Surrogate-model predictions (not calculations):

ML-r²SCAN+U and HSE06 run on VCrCa₂O₆ (space group P2₁/c) finished: ε(0) = 39.1
ML-r²SCAN+U and HSE06 run on MgRbCl₃ (space group P1) finished: ε(0) = 7.4
ML-r2SCAN run on Pb₆SnHf₅O₁₇ (space group Cc) finished: ε(0) = 56.2
ML-r2SCAN run on ScFeCu₂O₄ (space group P3̄m1) finished: ε(0) = 15.8
ML-PBEsol run on YBiO3 (space group Pnma) finished: ε(0) = 29.6
ML-r²SCAN+U and HSE06 run on Fe₂YO₅ (space group Pbam) finished: ε(0) = 17.1
ML-r2SCAN run on Ti₄Au₂SrO₁₂ (space group P1) finished: ε(0) = 31.6
ML-r2SCAN run on Ac2SiO5 (space group C2/c) finished: ε(0) = 14.4
ML-r²SCANh run on CdZn₂SiTe₄ (space group I4̄2m) finished: ε(0) = 10.6
ML-r2SCAN run on La₅AgS₈ (space group F4̄3m) finished: ε(0) = 13.8
ML-r²SCAN+U and HSE06 run on NiZnCaF₆ (space group P3̄1c) finished: ε(0) = 6.17
ML-r²SCANh run on ordered Sr₀.₂Ca₀.₈O (space group C2/m) finished: ε(0) = 14.7
ML-r²SCAN+U, with HSE06's ε∞ run on ZnTa₂Dy₂Ge₂O₁₃ (space group C2/c) finished: ε(0) = 18.4
ML-PBE0 run on Na₂GeOS₂ (space group Cmc2₁) finished: ε(0) = 6.44
ML-r2SCAN run on Sc4PaNb3O16 (space group Pmm2) finished: ε(0) = 56.3
ML-r2SCAN run on RbIOF₄ (space group Pnma) finished: ε(0) = 5.42
ML-r²SCAN0 run on B₃O₃N (space group C2) finished: ε(0) = 4.35
ML-r²SCAN+U and PBEsol+U run on Pu₂O₂Te (space group P3̄m1) finished: ε(0) = 21.8
ML-r2SCAN run on K₂C₃Ag₂ (space group C2/c) finished: ε(0) = 8.2
ML-r2SCAN run on Cs₄Rb₈H₂₄Ir₃Pt (space group Fm3̄m) finished: ε(0) = 7.7
ML-r2SCAN run on PbSiC₂ (space group P3m1) finished: ε(0) = 18.0
ML-r²SCAN+U and HSE06 run on Ni₅Ba₆O₁₅ (space group R32) finished: ε(0) = 16.8
ML-r2SCAN run on Li4P2O7 (space group P21/c) finished: ε(0) = 5.03
ML-r2SCAN run on MgBaAs₂O₇ (space group P2₁/c) finished: ε(0) = 8.0